# A fitted model's guesses for known or invented materials

compound & symmetry & case & functional & remark & result \\
\hline
Ta$_{2}$GeC & No. 160 & - & ML-DFT (r2SCAN) & - & estimated band gap 0.00 eV \\
ruthenium (Ru) & No. 194 & dilute Ti impurity & ML-DFT (r2SCAN) & - & heat of solution from its element -1.09 eV \\
NaCdNi4O7 & Cc & - & ML-r²SCAN, without spin-orbit coupling, over all directions & - & electron effective mass 2.40 electron masses \\
Mg4ZrPt5 & P4/mmm & - & ML-DFT (r2SCAN) & - & formation energy -0.94 eV per atom \\
Li3Th2N4H & Immm & - & ML-DFT (r2SCAN) & - & estimated band gap 1.63 eV \\
amorphous 63ZnO-21GeO$_{2}$-16WO$_{3}$ (mol%) & - & - & ML-DFT (r2SCAN) & a learned potential made the glass & static dielectric constant 11.9 \\
LaGe–AlN(0001) interface & - & - & ML-r²SCAN with HSE06 band edges & this method failed a lab check & electron barrier 1.91 eV \\
AuSn(10$\bar{1}$0) [P6$_{3}$/mmc] on top of OsP$_{2}$(101) [Pnnm] & - & - & ML-r²SCAN+rVV10 with HSE06 band edges & this method failed a lab check & electron barrier 0.80 eV \\
junction between K$_{0.5}$Ag$_{0.5}$NbO$_{3}$ and La$_{0.5}$Y$_{0.5}$InO$_{3}$ on a (001) KTaO$_{3}$ substrate & - & - & an ML model of a dielectric-dependent hybrid + spin-orbit coupling & this method failed a lab check & hole barrier from the first layer into the second 0.27 eV \\
cubic barium yttrium tantalate (311) & - & - & ML-DFT (r2SCAN) & - & surface energy 1.36 J/m² \\
junction between In$_{0.3125}$Ga$_{0.6875}$Sb and Cd$_{0.4375}$Mg$_{0.5625}$Se on a (001) GaSb substrate & - & - & ML-HSE06 + spin-orbit coupling & this method failed a lab check & electron barrier from the first layer into the second 0.01 eV \\
1L-MoSSe (S side down)/VS$_{2}$ & - & - & ML-r²SCAN+rVV10 with HSE06 band edges & this method failed a lab check & electron barrier 1.11 eV \\
eta-Mo$_{6}$Ni$_{6}$C & - & - & ML-DFT (r2SCAN) & - & plasma frequency 2.20 eV \\
a-SiO$_{2}$/a-HfO$_{2}$ (Ce oxide layer, 10.9×10¹⁴ cations cm⁻²) & - & - & ML-DFT (r2SCAN) & a learned potential made the glass; this method failed a lab check; the HfO2 is largely crystalline & threshold shift -0.486 V \\
P-4m2 InGaSb2(001) [zincblende (100)] on Fd-3m Ge(111) & - & - & ML-r²SCAN+rVV10 with HSE06 band edges & - & valence offset (film less substrate) -0.04 eV \\
interface between a-Hf$_{0.9}$B$_{0.1}$O$_{1.95}$ and 4H-SiC & - & - & ML-r²SCAN with hybrid band edges & a learned potential made the glass; this method failed a lab check & electron barrier 1.00 eV \\
KGe2(AsO4)3 & R-3 & - & ML-DFT (r2SCAN) & - & electronic permittivity 3.01 \\
CuGeO (100) & No. 12 & - & an ML model of the study of adsorption in HSE06 (starting from r²SCAN's structures) & - & adsorption energy of OH by HSE06 0.58 eV \\
amorphous In$_{42}$As$_{20}$Te$_{18}$Se$_{20}$ & - & - & ML-r²SCAN+rVV10 & a learned potential made the glass & Young's modulus 35.7 GPa \\
lithium iron arsenate (LiFeAsO$_{4}$) & No. 7 & oxygen self-interstitial & ML-r²SCAN with HSE06 band edges & further charges may be stable & transition level above valence band (+1/0) 0.82 eV \\
Hf8SnTe7Se32 & C2/m & - & ML-hybrid DFT (HSE06) & - & estimated band gap 0.76 eV \\
Rb$_{3}$B$_{15}$C$_{4}$ & No. 204 & - & ML-DFT (r2SCAN) & - & electronic permittivity by r2SCAN 6.62 \\
amorphous Ni$_{69}$Fe$_{18}$Ti$_{5}$Si$_{8}$ & - & - & ML-DFT (r2SCAN) & a learned potential made the glass & formation energy -0.11 eV/atom \\
AgScIn4S8 & R3m & - & ML-DFT (r2SCAN) & - & hole mass 1.68 m_e \\